Estimated by a model fitted to DFT

Task: estimate the estimated HSE06 result for Se on O's site next to Sr on Hf's site in monoclinic HfO2.
Answer: binding energy (positive if they attract) (Se_O(0) + Sr_Hf(-2) → Se_O–Sr_Hf(-2)) 0.48 eV

Q: What does ML-estimated HSE06 give for the N vacancy in the first coordination shell of one Ga atom in place of a host N atom in wurtzite GaN (P63mc)?
A: The complex binding energy for total charge +2 is 0.51 eV.

Q: What does surrogate HSE06 give for an Ag_Si substitution paired with a F atom occupying a C site in zinc-blende SiC (remark: shallow levels aren't counted)?
A: The (-1/-2) level measured from the valence band maximum is 2.08 eV.

Q: What does ML-predicted HSE06 give for the La_Zn-Re_Zn complex in wurtzite ZnO?
A: The binding energy (attraction positive) for La_Zn(+1) + Re_Zn(+1) + e⁻ → La_Zn–Re_Zn(+1) is -0.12 eV.

Task: estimate the ML-HSE06 result for interstitial Cr and Ge at a site normally held by Al on neighbouring sites in wurtzite AlN (remark: shallow levels aren't counted).
Answer: ε(+4/+3) − E_V 0.05 eV

Q: What does estimated HSE06 give for the C_O-Ti_Y complex in bixbyite Y2O3 (remark: shallow levels aren't counted)?
A: The +7/+5 thermodynamic level (from VBM) is 1.83 eV.

Task: estimate the ML-estimated HSE06 result for the 1NN complex of Fe occupying one Ti site with the F_i defect in anatase TiO2 (remark: shallow levels aren't counted).
Answer: location of ε(-2/-3) above the valence band edge 3.46 eV

Q: What does estimated HSE06 give for oxygen substituting for nitrogen beside gallium at a boron site in BN (F-43m) (remark: shallow levels aren't counted)?
A: The +1/0 transition level relative to the CBM (downward) is 1.64 eV.

Q: What does ML-estimated HSE06 give for an empty O lattice site adjacent to B substituting for Sn in rutile SnO2 (P42/mnm) (remark: shallow levels aren't counted)?
A: The (+2/+1) level measured from the valence band maximum is 0.29 eV.

Q: What does ML-estimated HSE06 give for a N interstitial beside a H atom at an interstitial site in sapphire (Al2O3) (remark: shallow levels aren't counted)?
A: The (+1/0) level measured from the valence band maximum is 2.28 eV.

Task: estimate the surrogate r2SCAN result for vacancy-mediated antimony diffusion in GaP (F-43m) (zinc-blende, on Ga's site, paired with a vacancy of Ga, charge -1).
Answer: diffusion barrier 2.38 eV

Q: What does ML-predicted HSE06 give for an empty Hf lattice site and the I_O substitutional defect side by side in HfZrO4 (Pc) (an ordered alloy) (remark: shallow levels aren't counted)?
A: The distance of the 0/-1 level below the conduction band is 3.66 eV.

Q: What does ML-predicted HSE06 give for interstitial copper paired with a copper atom at an interstitial site in silicon (remark: shallow levels aren't counted)?
A: The ε(+1/0) above the valence band maximum is 0.67 eV.

Task: estimate the surrogate HSE06 result for an extra, interstitial lithium atom beside an arsenic atom occupying a silicon site in α-quartz SiO2 (P3221) (remark: shallow levels aren't counted).
Answer: ε(0/-2) measured down from the conduction band edge 0.49 eV

Task: estimate the ML-estimated HSE06 result for the C_i defect adjacent to substitutional La on the Ti site in tetragonal SrTiO3.
Answer: Fermi-level-dependent binding energy at the host's own trapped hole's level -0.12 eV

Task: estimate the estimated HSE06 result for a complex of tellurium in place of one germanium atom and an oxygen interstitial in germanium.
Answer: stabilization energy of the pair in Te_Ge(+2) + O_i(0) → Te_Ge–O_i(+2) 0.11 eV

Q: What does ML-predicted HSE06 give for the nearest-neighbour pair of the O-on-C substitution and an extra Na atom between lattice sites in C (Fd-3m)?
A: The binding energy (attraction positive) for O_C(0) + Na_i(+1) → O_C–Na_i(+1) is 1.48 eV.

Q: What does ML-HSE06 give for the Ta_Si substitutional defect in the first coordination shell of Sn occupying one Si site in SiGe, ordered as zinc blende (the real alloy is random)?
A: The binding energy with pair and constituents neutral is 0.05 eV.

Q: What does surrogate HSE06 give for a nearest-neighbor pair of a Zr atom occupying an In site and Cd on the In site in zinc-blende InP?
A: The charge-neutral pair binding energy is 1.67 eV.

Task: estimate the ML-estimated HSE06 result for Se on O moving with a neighbouring V_O with charge +2 in quartz-type GeO2.
Answer: migration energy 3.05 eV

Task: estimate the surrogate HSE06 result for a complex of substitutional Mo on the Ga sublattice and P at an O site in β-Ga2O3.
Answer: binding energy (positive if they attract) (Mo_Ga(+2) + P_O(+1) → Mo_Ga–P_O(+3)) -0.21 eV

Q: What does surrogate r2SCAN give for substitutional Ge on the Zn sublattice diffusing with a Zn vacancy [-2] in zinc-blende ZnTe?
A: The kinetic barrier to long-range diffusion is 1.54 eV.

Q: What does estimated r2SCAN give for substitutional Nb on the Mo sublattice diffusing with a Mo vacancy in Mo (bcc)?
A: The activation energy for migration is 1.5 eV.

Task: estimate the estimated HSE06 result for an extra C atom between lattice sites as a nearest neighbour of a single Ga atom replacing In in c-In2O3.
Answer: binding energy for Ga_In(0) + C_i(+1) → Ga_In–C_i(+1) 0.71 eV